{"formula": "LaSi2/BP(110) interface", "xc": "ML-DFT-r2SCAN", "areal energy density of the interface [J/m²]": 0.88}
{"formula": "PtTe on InAlP2(001)", "xc": "ML-DFT-r2SCAN", "areal energy density of the interface [J/m²]": 0.49}
{"formula": "Mo3Ge/InAs(110) interface", "xc": "ML-DFT-r2SCAN", "areal energy density of the interface [J/m²]": 1.46}
{"formula": "ZrNi2Si2/Si(111) interface", "xc": "ML-DFT-r2SCAN", "areal energy density of the interface [J/m²]": 1.04}